ML TiS<sub>3</sub>/Sc(10-10) was studied in ML-r2SCAN+rVV10, where its ideal work of separation (unrelaxed) equals 6.64 J/m².
Within ML-r2SCAN+rVV10, the (201) surface of Sb<sub>2</sub>Se<sub>2</sub>S in C2/m (from the bulk band edges) is found to have a VBM depth below vacuum of 5.37 eV.
Au<sub>2</sub>NbTe<sub>6</sub> in C2/m was studied in ML-r2SCAN+rVV10, where its heat of formation equals -0.18 eV atom⁻¹.
a film of R3m KBrO<sub>3</sub>(11-20) on F-43m BN(100) was studied in ML-r2SCAN+rVV10 with HSE06 band edges, where its valence band offset of the film with respect to the substrate equals -1.16 eV.